Estimates from a network trained on simulations:

We ran ML-r²SCAN+rVV10 on HfIr3(111) (Pm-3m)/Cu(100) (Fm-3m) and found that its contact potential is 0.37 eV.
We ran ML-r²SCAN on LaNb3O9 [Pmmm, orthorhombic] and found that its net magnetic moment is 0.000 μB/atom.
We ran ML-r²SCAN on NaVSnSO7 [P1, triclinic] (T = 300 K) and found that its lattice thermal diffusivity is 0.59 mm²/s.
We ran ML-r²SCAN+rVV10 on Sr2NaSe3 [Cmcm] and found that its permittivity at 633 nm (ε1) is 2.5.
We ran ML-r²SCAN on LaCo2P [P63/mmc, hexagonal] and found that its lowest plasma frequency is 2.27 eV.
When Cs6Ag3BiTa2Te12 [Fddd, orthorhombic] is calculated with ML-r²SCAN+rVV10, the longitudinal sound speed is 2.09 km/s.
When V2Si4Br3Cl3O6 [Pmm2] is calculated with ML-r²SCAN+U, the highest longitudinal phonon frequency at gamma is 1132 cm-1.
We ran ML-r²SCAN on LaZr2Ga6Cu4Ni3 [Pmm2, orthorhombic] and found that its resistivity times mean free path along best axis is 12.3 ×10⁻¹⁶ Ω m².